{"formula": "SrBaSn(PO4)2", "sg": "P-1", "xc": "ML-r²SCAN+U and HSE06", "ε(0)": 10.4}
{"formula": "Au2Cd2S3", "sg": "F222", "xc": "ML-r²SCAN, with HSE06's ε∞", "ε(0)": 9.8}
{"formula": "Sc2Zn3O6", "sg": "R3m", "xc": "ML-r2SCAN", "ε(0)": 14.5}
{"formula": "Nb5Sr3O14N", "sg": "Pc", "xc": "ML-r²SCANh", "ε(0)": 60.6}
{"formula": "KCrSi2O6", "sg": "C2/c", "xc": "ML-r²SCAN+U and HSE06", "ε(0)": 7.1}
{"formula": "CaAlF5", "sg": "C2/m", "xc": "ML-r²SCAN+U, with HSE06's ε∞", "ε(0)": 5.49}
{"formula": "FrCe(SO4)2", "sg": "P-3", "xc": "ML-r²SCAN+U and HSE06", "ε(0)": 7.7}
{"formula": "HAlO2", "sg": "R-3m", "xc": "ML-HSE06", "ε(0)": 8.6}